Q: What does ML-DFT-r2SCAN give for Ba$_3$AlP$_3$ (space group Cmce, No. 64)?
A: The bulk modulus is 41.9 GPa.